Estimates, from a fitted model

Columns: ML-estimated nanoindentation hardness [gigapascals]; ML-estimated volume per atom [Å³]
Bi2DySbO7 is 5.7, 14.2
Zr0.8Y0.2O1.926 is 14, 12.0
NdCo3B is 6.6, 12.8
HfCr4C5 is 20, 9.4
SmNiC2 is 9, 12.7
RuGe2 is 7.3, 15.3
CNZr2 is 21, 12.4
RuMn2 is 6.1, 13.0
Bi2Te2Pb2Se3 is 0.52, 31
K4Cd3PbO6 is 2.6, 18.5
EuGa6 is 3.5, 21
PrPt0.08Re1.92Si2 is 9, 17.6
Ga0.1Al0.9S is 2.7, 21
Fe2S3 is 3.0, 15.9
ZrIrGa is 7.9, 17.0
Pm-3m YRu3B is 7.8, 14.4